# Output of a DFT surrogate

Compound, Symmetry, Theory, Rigidity modulus [GPa]
ZrTaCo2, No. 156, ML-r2SCAN, 60
Ca7LuO8, No. 225, ML-r2SCAN+rVV10, 90
MgZnSc6Ti8C16, No. 16, ML-r2SCAN, 128
V2Mo2Al3, No. 166, ML-r2SCAN, 73
Sc3ZnIn, Cmcm, ML-r2SCAN, 42
BaPuO4, No. 12, ML-r2SCAN, 42
CuScSeS, No. 156, ML-r2SCAN+rVV10, 37
Li6La3AlN5, No. 63, ML-r2SCAN+rVV10, 58
VMoRhIr, No. 47, ML-PBEsol, 152
Co2TeSe3, No. 12, ML-r2SCAN+rVV10, 22
Pd3InGa, Cmcm, ML-r2SCAN, 36
Ni2AuGaNb4, No. 15, ML-r2SCAN+rVV10, 64
Ac3Y2AsS6, Cmc21, ML-r2SCAN+rVV10, 32
TaV2C, Pmmm, ML-r2SCAN, 123
Ni3SnSe4, No. 5, ML-r2SCAN, 27
Y4Cu3Mg, No. 166, ML-r2SCAN, 29
Pu13O14Se12, No. 139, ML-r2SCAN+rVV10, 47
PdNSe, No. 14, ML-r2SCAN+rVV10, 11
Ag2AuIrSe4, No. 55, ML-r2SCAN, 20
Li3GeSe3S, Cm, ML-r2SCAN, 11
Na3LiFe2P8O24, No. 7, ML-r2SCAN+U, 30
MgGa2ZrN4, No. 121, ML-r2SCAN, 65
SiGePtS6, No. 84, ML-r2SCAN+rVV10, 19
Ti6V6In17C2, No. 123, ML-r2SCAN, 55